Estimates from a network trained on simulations:

We ran ML-r2SCAN on orthorhombic O4Se3Y4 in Amm2, No. 38 and found that its absolute value of the hydrostatic piezoelectric modulus dh is 0.3 pC/N.